## cubic NbTi3 (Pm-3m)
ML-r²SCAN results
wavelength of the reflectance dip: 505 nm

## CuPt4As3 (P4/mmm)
ML-r²SCAN results
wavelength of the reflectance dip: 539 nm

## orthorhombic Zr2ZnAl (Amm2)
ML-r²SCAN results
wavelength of the reflectance dip: 497 nm

## Y3Si3PtCuPd (P-6)
ML-r²SCAN results
wavelength of the reflectance dip: 497 nm

## rhombohedral Cu3AgMo4 (R-3m)
ML-r²SCAN results
wavelength of the reflectance dip: 489 nm

## trigonal Sc4In5Sn5 (P-3m1)
ML-r²SCAN results
wavelength of the reflectance dip: 478 nm

## monoclinic CaLa5S6 (C2/m)
ML-r2SCAN+rVV10 results
wavelength of the reflectance dip: 445 nm

## tetragonal BaCuAl (P4/nmm)
ML-r2SCAN+rVV10 results
wavelength of the reflectance dip: 449 nm